Surrogate-model predictions

| formula | symmetry | case | theory | result |
|---|---|---|---|---|
| 4H-SiC | P63mc | Ga on Si's site next to interstitial Cl | surrogate HSE06 | binding energy for Ga_Si(-1) + Cl_i(-1) → Ga_Si–Cl_i(-2) -0.14 eV |
| α-Al2O3 | - | complex of a calcium atom occupying an aluminum site and a beryllium interstitial | surrogate HSE06 | equilibrium binding energy at the valence band's top -0.35 eV |